Values estimated by a neural network for known or invented materials

K2Mn3Ru2S5O5 [P-1, triclinic] by ML-r²SCAN+U => bulk modulus 45.2 GPa
Pd14GaSi [P4/mmm] by ML-r2SCAN meta-GGA => bulk modulus 183 GPa
ScHfZn3 [Cmcm, orthorhombic] by ML-r2SCAN meta-GGA => bulk modulus 100 GPa
Ca5AgAu2 [I4/mcm] by ML-r2SCAN meta-GGA => bulk modulus 36.8 GPa
C15H11FN2O3S [P-1, triclinic] by ML-r²SCAN+rVV10 => bulk modulus 13.6 GPa
Sr5As2OS [Cmc21] by ML-r²SCAN+rVV10 => bulk modulus 43.0 GPa
CsNa2LaI2F4 [P21/c, monoclinic] by ML-r2SCAN meta-GGA => bulk modulus 20.1 GPa
Ca2RhZn2 [Immm, orthorhombic] by ML-r2SCAN meta-GGA => bulk modulus 57 GPa
Mg7Ga6Ag5Bi2Ir2 [P4mm, tetragonal] by ML-r2SCAN meta-GGA => bulk modulus 73 GPa
potassium germanium iodide (KGeI3) [Pm-3m, cubic] by ML-r²SCAN+rVV10 => bulk modulus 23.3 GPa
Nb4As3N [P63/mmc] by ML-r2SCAN meta-GGA => bulk modulus 196 GPa
Ir5SiSb [P-3m1, trigonal] by ML-r2SCAN meta-GGA => bulk modulus 260 GPa